| compound | space group | theory | result |
|---|---|---|---|
| barium scandium tin selenide BaSc₄Sn₃Se₁₂ | I4̄2m, tetragonal | ML-DFT (r2SCAN) | electronic contribution to the dielectric constant from r2SCAN 9 |
| rubidium magnesium cadmium fluoride Rb₈Mg₇CdF₂₄ | R3, rhombohedral | ML-hybrid DFT (HSE06) | ε∞ 2.0 |
| YAsP₄ | R3̄c, rhombohedral | ML-DFT (r2SCAN) | ε∞ 12 |
| strontium palladium selenide Sr₂Pd₃Se₈ | C2/m, monoclinic | ML-r2SCAN and r2SCAN+rVV10 | ε∞ 12 |
| Y₃CuSiO₇ | P2₁, monoclinic | ML-hybrid DFT (HSE06) | ε∞ 3.7 |
| strontium gold phosphide Sr₂AuP | Fm3̄m, cubic | ML-hybrid DFT (HSE06) | ε∞ 18 |
| NdOCl | P4/nmm | ML-hybrid DFT (HSE06) | ε∞ 3.9 |
| InClF₂ | Imma, orthorhombic | ML-r2SCAN and r2SCAN+rVV10 | ε∞ 2.7 |